A fitted model's guesses (not first-principles results):

With ML-HSE06+SOC, we obtain for the AlAs/InxAl1−xP (x = 0.0625) heterojunction on a (001) In0.1875Ga0.8125P substrate (remark: this method failed a lab check) a VBO (first layer − the second layer) of 0.59 eV.
Calculations on the In0.875Ga0.125As0.4375P0.5625/In0.1875Al0.125Ga0.6875As heterojunction on a (001) In0.25Ga0.75As substrate with ML-HSE06+SOC (remark: this method failed a lab check) yield a VBO (first layer − the second layer) of -0.05 eV.